Machine-learning estimates, not calculations

Q: What does ML-estimated r2SCAN+rVV10 give for Ti(0001) on CaTiO3(001) (orthorhombic perovskite structure) (remark: this method failed a lab check: a work of adhesion's change between two substrates)?
A: The ideal work of separation (W_sep) is 2.83 J/m^2.